Machine-learning estimates, not calculations

| Compound | Symmetry | System | Theory | Remark | Result |
|---|---|---|---|---|---|
| diamond cubic Si | Fd-3m | Au_Si-Co_i complex | ML-predicted HSE06 | shallow levels aren't counted | ε(+1/0) − E_V 0.3 eV |
| h-BN | - | Se_N-Cr_i complex | ML-HSE06 | shallow levels aren't counted | transition level above valence band (0/-1) 5.19 eV |
| Al2O3 | R-3c | interstitial As diffusion, corundum, charge 0 | surrogate r2SCAN | - | activation energy for migration 1.58 eV |
| Sc2O3 | - | Pd(i), q = 0, bixbyite | surrogate r2SCAN | - | migration barrier 0.8 eV |